Surrogate-model predictions

formula & symmetry & method & plasma energy ħω_p [eV] \\
\hline
SrNi2SnSb & R-3m & ML-r2SCAN & 4.21 \\
orthorhombic Sc$_{6}$Zn$_{18}$Ni$_{3}$Ag$_{2}$ & Immm, No. 71 & ML-r2SCAN & 3.34 \\